Estimates, from a fitted model

For each compound: ML-estimated bulk modulus [GPa]; ML-estimated thermal conductivity λ [W/mK]; ML-estimated highest phonon frequency [meV]
ZrSnS = 110 20.1 36.6
EuPt<sub>5</sub> = 179 28.2 27.1
TiZnCuO<sub>4</sub> = 156 2.84 91.2
Zr<sub>1.7</sub>Ni<sub>2</sub>Sn<sub>1.3</sub> = 144 11.6 31.0
Ti<sub>3</sub>Sn = 111 8.5 35.1
RbBa3I3Br4 = 20.5 0.51 17.1
CsSi<sub>0.97</sub>Ge<sub>0.03</sub> = 13.8 0.65 62.1
Ca<sub>2</sub>Mn(AsO<sub>4</sub>)<sub>2</sub>·2H<sub>2</sub>O = 72 2.02 249